Approximate values from a learned model (not simulated directly):

[ML-r²SCAN and r²SCAN+rVV10] BeAg₂SiTe₄ (I-4, #82): static k value = 10
[ML-r²SCANh] BaNa₂SiO₄ (P2₁/m, #11): static k value = 10
[ML-r²SCAN+U and HSE06] ZnVO₅P (C2/m, #12): static k value = 13
[ML-r²SCANh] Cr₂PrLaN₆ (R-3m, #166): static k value = 39
[ML-r2SCAN] MgGaPS (R3m): static k value = 9
[ML-r2SCAN] Ba2Sc2O5 (Ima2): static k value = 18
[ML-r²SCAN+U and HSE06] Ba2FeB6O12 (R-3): static k value = 8
[ML-r²SCAN+U and HSE06] IrMnRaO₆ (P312, #149): static k value = 15
[ML-r²SCAN and r²SCAN+rVV10] Ag₂P₇ (C2/m, #12): static k value = 12
[ML-r²SCAN+rVV10 and HSE06] Ba2CrS4 (Pnma): static k value = 16
[ML-r²SCANh] Zn₆Al₃SbAs₂Se₆ (P-1, #2): static k value = 10
[ML-r²SCANh] Ta₄Sr₅O₁₅ (P-3m1, #164): static k value = 50
[ML-r²SCAN+rVV10] Cr₈S₇I₄Br₄O (P-1, #2): static k value = 9
[ML-r2SCAN] MgLiSb (Cmc2₁, #36): static k value = 15
[ML-r²SCAN+U and HSE06] AgIn₂Zn₂NaF₁₂ (R-3m, #166): static k value = 7
[ML-r²SCAN+U and HSE06] Mo₂AgNi₂CrO₆F₆ (Pmc2₁, #26): static k value = 10
[ML-r2SCAN] BeCaO₂ (Pna2₁, #33): static k value = 10
[ML-r2SCAN] Ba₂GeO₄ (I4/mmm, #139): static k value = 18
[ML-r2SCAN] AlAgGeO₄ (C2/m, #12): static k value = 8
[ML-r²SCAN+U, with HSE06's ε∞] FeV₃MgO₉ (C2, #5): static k value = 11
[ML-r²SCAN and r²SCAN+rVV10] NdKS₂ (R-3m, #166): static k value = 12
[ML-r2SCAN] Cs₂C₂O₄ (P2₁/c, #14): static k value = 6.2
[ML-r²SCAN+U and HSE06] Ba2Mg(OH)6 (P21/c): static k value = 13
[ML-r²SCAN and r²SCAN+rVV10] Zn₂Sr₅TeAs₄ (I4/m, #87): static k value = 16
[ML-r²SCAN0] CaHf₂O₆ (P4₂/mnm, #136): static k value = 15
[ML-r²SCAN and r²SCAN+rVV10] ZnBr₂ (P4₂/nmc, #137): static k value = 6.0
[ML-r2SCAN] Sr3Al2N4 (C2/c): static k value = 18
[ML-r²SCAN and HSE06] PdSr₂TeO₆ (C2/m, #12): static k value = 11
[ML-r2SCAN] Cs₂Te₂ (Pbam, #55): static k value = 9
[ML-r2SCAN] Ba2AlRhO5 (Cmc21): static k value = 14
[ML-r²SCANh] SnCu₂SiS₄ (P3₁21, #152): static k value = 22
[ML-r²SCAN and HSE06] Cu₁₉O₁₀ (P2/m, #10): static k value = 9